Neural-network predictions for possibly hypothetical materials.

crystal	space group	method	result
(2 1 1)-oriented tetragonal InGaSe2 surface	I4/mcm	ML-RPBE	energy of hydrogen adsorption with the revised Perdew–Burke–Ernzerhof (RPBE) functional 0.68 eV
(0001)-oriented rhombohedral CaLa5Zn15Ru3 surface	R-3m	ML-RPBE	RPBE adsorption energy of NH -0.40 eV